Approximate values from a learned model for materials that may not exist (not calculations)

[ML-DFT-r2SCAN] a-SiO₂-HfO₂-CaO (molar ratio 84:12:4) (remark: a learned potential made the glass): static dielectric constant = 5.04
[ML-r2SCAN+rVV10] bilayer Nb3TeCl7 (remark: this method failed a lab check): work of separation = 0.235 J/m²
[ML-r2SCAN+rVV10] double-layer As₃Te₄ (remark: this method failed a lab check): work of separation = 0.363 J/m²
[ML-r2SCAN+rVV10] pyrite-type RuTe₂(100)/hexagonal NbSi₂(10-11) interface (remark: this method failed a lab check): work of separation = 1.94 J/m²
[ML-DFT-r2SCAN] a-HfO₂-P₂O₅ (molar ratio 91.3:8.7) (remark: a learned potential made the glass): static dielectric constant = 15.3
[ML-DFT-r2SCAN] intermetallic Ca₃In (space group P6₃/mmc, no. 194): phonon-limited resistivity at 300 K = 51 μΩ cm
[ML-DFT-HSE06] IrGeS (space group P2₁/c, no. 14): electronic permittivity = 13.9
[ML-DFT-r2SCAN] Y₉Sc₂Ge₁₈B₃N₃₈ (space group R3m, no. 160) (remark: without LO-TO splitting): top optical phonon = 1100 cm-1